These calculated values have been blurred a little, so none is exact

{"formula": "diamond cubic Si", "sg": "Fd-3m", "case": "Sb on Si's site next to interstitial N", "xc": "approximate HSE06", "association energy for (Sb(Si)–N(i))[+1] from Sb(Si)[+1] + N(i)[0] (energy cost of separating the pair) [eV]": 0.4}
{"formula": "zinc blende gallium(III) arsenide", "sg": "F-43m", "case": "H(i)-Mg(Ga) pair", "xc": "approximate HSE06", "association energy for (Mg(Ga)–H(i))[0] from Mg(Ga)[-1] + H(i)[+1] (energy cost of separating the pair) [eV]": 0.79}
{"formula": "m-zirconium dioxide", "case": "Si(Zr)-Nb(Zr) pair", "xc": "approximate HSE06", "association energy for (Nb(Zr)–Si(Zr))[+1] from Nb(Zr)[+1] + Si(Zr)[0] (energy cost of separating the pair) [eV]": 0.58}
{"formula": "germanium-I", "case": "H(i)-Ga(Ge) pair", "xc": "approximate HSE06", "association energy for neutral defects (energy cost of separating the pair) [eV]": 1.43}